Rough figures, taken from calculations and perturbed at random.

Using approximate HSE06 hybrid DFT, we find that the partition energy (inside In0.25Ga0.75As less inside GaAs) for Cu_i at the In0.25Ga0.75As/GaAs(001) heterointerface (1.56×10¹⁴ cm⁻²) is about -0.3 eV.
With the approximate PBE0 functional, the binding energy (positive if they attract) (Ga_Al(0) + Cu_i(+2) → Ga_Al–Cu_i(+2)) for Cu in an interstitial position paired with Ga on the Al site (Cu_i–Ga_Al) in α-Al2O3 works out to about -0.29 eV.
Our approximate r2SCAN+rVV10 with HSE06 band edges estimate of the valence offset (film less substrate) for Ag3PO4(110) covered by AlSb(110) is about 1.03 eV.
With exchange and correlation described by approximate r2SCAN meta-GGA, the lowest energy found relative to the nearest pair (charge -1, 5.68 Å apart) for a substitutional Ga impurity paired with a substitutional C impurity (GaGe–CGe) in Ge is about 0.31 eV.
Here the top of the highest hop in which the guest moves for Zr migration by the vacancy mechanism in Ga2O3 (C2/m, β-phase, on Ga's site, paired with a vacancy of Ga, charge -2) (remark: r2SCAN's barrier changed by -0.36 eV from the smaller supercell to the larger, so it may not be converged in the cell's size) is given by approximate r2SCAN meta-GGA as 2.31 eV.
The approximate HSE06 hybrid DFT data give the top of the highest hop in which the guest moves for diffusion of the S_O-Va_O complex in corundum Al2O3 (2+ charge state) as about 1.60 eV.
As for Al_Ge or Al_Si at the Ge/Si(001) interface (0.84×10¹⁴ cm⁻²), the segregation energy (from the interior of Ge) with approximate r2SCAN meta-GGA comes out at 0.06 eV.
In the case of a vacant O site (VO) in cubic Sc2O3 (Ia-3), the transition level above valence band (+2/+1) from approximate HSE06 hybrid DFT is about 3.2 eV.
The approximate HSE06 hybrid DFT prediction for the transition level above valence band (+2/+1) of a vacant Ga site paired with Cd on the Ga site (VGa–CdGa) in GaN (remark: Cd_Ga–v_Ga(+2) can rearrange into a lower defect; the host may rearrange around Cd_Ga–v_Ga(+2); Cd_Ga–v_Ga(+1) can rearrange into a lower defect; the host may rearrange around Cd_Ga–v_Ga(+1); Cd_Ga–v_Ga can rearrange into a lower defect) is about 0.70 eV.
If you need the unrelaxed work of separation for In(101)/1L-PtS2, approximate r2SCAN+rVV10 gives 0.15 J/m².
Turning to F in an interfacial interstitial site of the Si0.5Ge0.5/Ge(001) heterostructure (1.55×10¹⁴ cm⁻²) (remark: the alloy is an ordered stand-in), the approximate HSE06 hybrid DFT partition energy (inside Si0.5Ge0.5 less inside Ge) amounts to about -0.3 eV.
Approximate HSE06 hybrid DFT transition level below conduction band (+1/0) for a vacant O site paired with a vacant O site (VO–VO) in HfZrO4 (Pc, long-range-ordered alloy): 1.70 eV.
The approximate HSE06 hybrid DFT data give the binding energy (positive if they attract) (between neutral defects) for Si on the Ga site paired with As on the Ga site (SiGa–AsGa) in GaAs as -0.2 eV.
[approximate r2SCAN meta-GGA] The upper bound on the migration barrier (in all three dimensions) for migration of the Mo interstitial in zircon-type ZrSiO4 (6+ charge state) is about 3.21 eV.
For Lu on the Hf site paired with La on the Hf site (LuHf–LaHf) in monoclinic HfO2 (remark: the host may rearrange around La_Hf–Lu_Hf(0)), approximate HSE06 hybrid DFT gives the metastable transition level above valence band (0/-1) as about 1.3 eV.
[approximate r2SCAN meta-GGA] The transition level above valence band (-1/-2) for a vacant In site paired with O on the P site (VIn–OP) in InP (remark: O_P–v_In can rearrange into a lower defect) is about -0.03 eV.
For migration of the Mn interstitial in AlN (1+ charge state) (remark: The lowest form's or the saddle's largest moves, in the smaller cell and then in HSE06, add up to over 0.8 Å, so HSE06's value is less sure; At the highest saddle the closed shell isn't the lowest electronic state; If the spin changes on the way, to 4 unpaired electrons, the barrier in r2SCAN could be as low as 0.92 eV; If the spin changes on the way, to 4 unpaired electrons, the barrier in HSE06 could be as low as 0.72 eV; If the spin changes on the way, to 2 unpaired electrons, the barrier in r2SCAN in the smaller cell could be as low as 1.69 eV), the migration barrier (within the (0 0 1) plane) expected from approximate HSE06 hybrid DFT is 3.1 eV.
